These calculated values have been blurred a little, so none is exact

Within approximate HSE06, the F interstitial paired with Mg at a site normally held by Ga at nearest-neighbour distance in wurtzite GaN (remark: Mg_Ga–F_i can rearrange into a lower defect; F_i can rearrange into a lower defect) is found to have a complex binding energy with E_F at mid-gap of 0.25 eV.
Within approximate HSE06, Mg on Al's site next to Mg on Al's site in θ-Al2O3 (space group C2/m) is found to have a complex binding energy, Mg_Al(0) + Mg_Al(0) → Mg_Al–Mg_Al(0) of 0.01 eV.
Carbon replacing an oxygen atom next to germanium on the indium site in bixbyite In2O3 (space group Ia-3) was studied in approximate HSE06 (remark: the host may rearrange around C_O–Ge_In(+5); C_O–Ge_In(+5) may not be converged; the host may rearrange around C_O(+4)), where its binding energy (positive if they attract) (C_O(+4) + Ge_In(+1) → C_O–Ge_In(+5)) equals -0.07 eV.
Within approximate HSE06, Y in place of one Hf atom beside Ti substituting for Hf in monoclinic HfO2 is found to have a neutral complex dissociation energy of -0.09 eV.